Estimates, from a fitted model

Table. ML-estimated highest phonon frequency [meV].
Lu2Zn, 18.5
K0.5Rb0.5F, 25.3
MnBS3, 110
NbO2Br (niobium dioxide bromide), 104
CsSCAs, 188
Sb0.1As0.9S, 49.3
Tm2NaMnAs3, 30.0
Pr2Os2O7, 82.2
CsFeH4, 222
NaBeBi, 62.4
Zn0.8Mn0.2In2Te4, 25.4
VSe2Rh2, 37.6
K12LiZn3CdP7, 57.6
LuH4IO4, 369
TbB2C [R-3m], 166
Mn2W3O8, 95.5